compound, space group, case, method, remark, result
F-43m ErNiSb(110)/Cmce Bi2TeO6(010) heterojunction, -, -, ML-r2SCAN+rVV10 with HSE06 band edges, 4f levels left out, valence band lineup (ErNiSb measured from Bi2TeO6) 2.53 eV
Co3Al9Si, Pm, -, ML-DFT-r2SCAN, -, G 82 GPa
monolayer ZrS2 on TiS2, -, -, ML-r2SCAN+rVV10 with HSE06 band edges, this method failed a lab check, barrier height ΦBn 0.86 eV
Ti3WN6, P2/m, -, ML-DFT-PBEsol, -, electrical resistivity at 300 K 68 μΩ-cm
CaZn11, I4_1/amd, (321) facet, ML-DFT-r2SCAN, -, E_surf 1.13 J m⁻²
SrThTa2O8, C2, -, "ML-r2SCAN, quasi-harmonic to first order", -, αV/3 at 300 K (r2SCAN) 9.3 ppm/K
Zr4GeTa2O14, C2/c, "neutral vacant O site (VO), oxygen-rich environment", ML-DFT-r2SCAN, -, defect formation energy 5.67 eV
Amm2 BaTiO3(100) on an I-4 ZnIn2Se4(100) substrate, -, -, ML-r2SCAN+rVV10, this method failed a lab check, work of separation W_sep 0.32 J m⁻²
AuVO4, P4/n, -, ML-DFT-r2SCAN, -, G 17.6 GPa
alarsite (AlAsO4), -, "substitutional Si on the Al site (SiAl), at the defect's most favorable μ limit", ML-r2SCAN with HSE06 band edges, further charges may be stable, ΔHf (EF = E_VBM + Eg/2) 0.28 eV
amorphous Sn61Ge27Hf7Cr5 oxide, -, -, ML-r2SCAN+rVV10, a learned potential made the glass, elastic modulus 110 GPa
SrYb2CoO5, Pnma, -, ML-r2SCAN+U, -, conduction-band effective mass 30 m₀
RbMnF4·H2O, C2/c, -, ML-r2SCAN+U, -, conduction-band effective mass 15.4 m₀
ML MoTe2 supported on Mo(110), -, -, ML-r2SCAN+rVV10 with HSE06 band edges, this method failed a lab check, barrier height ΦBn 0.65 eV
BaAs2S4, Cc, -, ML-r2SCAN+rVV10, without LO-TO splitting, maximum zone-center phonon frequency (no LO-TO splitting) 410 cm^-1
Rb8Ta6O19, I4/m, (100) facet, ML-DFT-r2SCAN, -, ionization potential (IP) 4.72 eV